ML estimates for known or invented materials (not first-principles results).

ML-r2SCAN+U run on magnesium nickel oxide Mg₇NiO₈ [P4/mmm], T = 300 K finished: isotopically pure lattice thermal conductivity = 38 W/(m K)